Properties predicted by machine learning for materials that may not exist.

When K2MgS2 (No. 72) is calculated with ML-r2SCAN+rVV10, the density is 2.0 g cm⁻³.
We ran ML-r2SCAN+rVV10 on BiAg2AlSe4 (No. 121) and found that its effective mass of holes in the a–b plane is 0.6 m0.
We ran ML-r2SCAN on Zr2TiNiBi2Sb2 (No. 12) and found that its single-crystal elastic constant C44 is 57 GPa.
When Na3GaAl2O6 (C2/m) is calculated with ML-r2SCAN shifted to the HSE06 gap, the reciprocal dispersive power is 65.
When KGaH4P4O14 (No. 181) is calculated with ML-r2SCAN+U+rVV10 shifted to the HSE06 gap, the reciprocal dispersive power is 81.
We ran ML-r2SCAN+rVV10 on Be3Te2S (No. 156) and found that its single-crystal elastic constant C33 is 141 GPa.
We ran ML-r2SCAN+rVV10 on RuSiSe (No. 14) and found that its magnetic moment per atom is 0.00 μB per atom.
When ZrAl2CuBiSe7 (No. 146) is calculated with ML-r2SCAN, the predicted band gap including spin-orbit coupling is 1.0 eV.